Neural-network predictions for real and hypothetical materials (not simulated directly):

compound  space group  theory  bulk modulus B [GPa]
tetragonal Sn3PtLa  I4mm  ML-DFT-r2SCAN  81
tetragonal Ni12VGe3  P4/mmm  ML-DFT-r2SCAN  220